Output of a DFT surrogate for known or invented materials:

Nb(110)/scheelite-structured SrMoO$_{4}$(112) interface by ML-r2SCAN+rVV10 with HSE06 band edges → Φ$_{Bn}$ 0.70 eV
Fe(110)/rhombohedral perovskite-structured LaAlO$_{3}$(10$\bar{1}$0) interface by ML-r2SCAN+rVV10 with HSE06 band edges → Φ$_{Bn}$ 1.67 eV